# Predictions of a model fitted to DFT (not first-principles results)

We ran ML-HSE on CoEu2H6 (Fm-3m) and found that its estimated bandgap is 1.4 eV.

We ran ML-HSE on GeInSe2 (R-3m) and found that its estimated bandgap is 0.0 eV.

When TaRa3CsO6 (R-3c) is calculated with ML-DD-r2SCANH with spin-orbit coupling, the estimated bandgap is 5.3 eV.

We ran ML-HSE on InYSr2S5 (Cmc2_1) and found that its estimated bandgap is 2.9 eV.

When C13H14Br2 (P-1) is calculated with ML-HSE, the estimated bandgap is 4.3 eV.

We ran ML-GW (G₀W₀@r2SCAN) on MnCa2AsN (P4/mmm) and found that its estimated bandgap is 0.7 eV.

When Bi3CrB12Te6S18 (C2) is calculated with ML-HSE, the estimated bandgap is 1.4 eV.

When V9Ti8Zr4Sb3O54 (P2_1) is calculated with ML-HSE, the estimated bandgap is 3.9 eV.

We ran ML-HSE on AgLiB2Te4 (I-42m) and found that its estimated bandgap is 1.5 eV.

We ran ML-HSE on Na9Si6Sb5P2Ru6O46 (C2) and found that its estimated bandgap is 2.3 eV.

When C9H7NO4Zn (C2/c) is calculated with ML-HSE, the estimated bandgap is 4.6 eV.

When germanium(IV) sulfate (Ge(SO4)2) (R3) is calculated with ML-HSE, the estimated bandgap is 5.0 eV.

We ran ML-HSE on CsBa2I5 (P21/c) and found that its estimated bandgap is 4.6 eV.

We ran ML-HSE on Fe5(HF2)2F8 (C2/m) and found that its estimated bandgap is 2.2 eV.

When UCu5Te6 (C2/m) is calculated with ML-HSE, the estimated bandgap is 0.0 eV.

When Li3C2Br (Cm) is calculated with ML-HSE, the estimated bandgap is 4.6 eV.

When AlPaBr4Cl3F (P1) is calculated with ML-HSE, the estimated bandgap is 3.2 eV.

When PdGeIn (Pbca) is calculated with ML-HSE, the estimated bandgap is 0.0 eV.

When Na4ZrTiF12 (R3) is calculated with ML-HSE, the estimated bandgap is 6.9 eV.

We ran ML-HSE on Fe11CrBi12O48 (Cmmm) and found that its estimated bandgap is 0.5 eV.

When Cu2SiF6 (Pna2_1) is calculated with ML-HSE, the estimated bandgap is 3.3 eV.

When YbY4SiSe5 (P-1) is calculated with ML-HSE, the estimated bandgap is 0.0 eV.

We ran ML-HSE on Nb3TeI4As3 (P3m1) and found that its estimated bandgap is 0.9 eV.

We ran ML-HSE on MgRbGe2Se7S6 (Ibam) and found that its estimated bandgap is 1.0 eV.